{"formula": "C8H8DyNO9", "sg": "P-1", "case": "at 300 K", "xc": "ML-r²SCAN", "κL (isotopically pure) [W m-1 K-1]": 1.60}
{"formula": "KPr(SO4)2", "sg": "P-1, No. 2", "xc": "ML-r²SCAN+rVV10", "lattice contribution to the thermal conductivity at 300 K (directional average, single isotope per element, r2SCAN + BTE) [W m-1 K-1]": 1.39}
{"formula": "Zn3GaSn3Sb3AsP3", "sg": "Cm, No. 8", "case": "temperature: 300", "xc": "ML-r²SCAN+rVV10", "lattice contribution to the thermal conductivity at 300 K (directional average, single isotope per element, r2SCAN + BTE) [W m-1 K-1]": 13.7}
{"formula": "Li2SiO3", "sg": "P212121, No. 19", "case": "at 300 K", "xc": "ML-r²SCAN", "κL (isotopically pure) [W m-1 K-1]": 8.0}
{"formula": "Zn2TeSe", "sg": "P-4m2", "xc": "ML-r²SCAN", "lattice contribution to the thermal conductivity at 300 K (directional average, single isotope per element, r2SCAN + BTE) [W m-1 K-1]": 13.8}
{"formula": "BaMn3(P2O7)2", "sg": "P21/c", "case": "at 300 K", "xc": "ML-r²SCAN", "κL (isotopically pure) [W m-1 K-1]": 2.27}
{"formula": "yttrium indium sulfide YInS2", "sg": "C2/m, No. 12", "case": "at 300 K", "xc": "ML-r²SCAN+rVV10", "κL (isotopically pure) [W m-1 K-1]": 1.29}
{"formula": "aluminum indium gallium sulfide Al6InGa2S9", "sg": "P-1, No. 2", "xc": "ML-r²SCAN+D4", "lattice contribution to the thermal conductivity at 300 K (directional average, single isotope per element, r2SCAN + BTE) [W m-1 K-1]": 2.94}